Neural-network predictions for materials that may not exist.

Compound & Space group & Theory & Result \\
\hline
AlCo₃Tc₆As₂ & Amm2 & ML-DFT (r2SCAN) & atomization energy per atom 5.1 eV atom⁻¹ \\
Sr₂Y₇Ni₄Sn₃Ir₆Au & P4/mmm & ML-DFT (r2SCAN) & ε″ (interband, 1 eV) 33 \\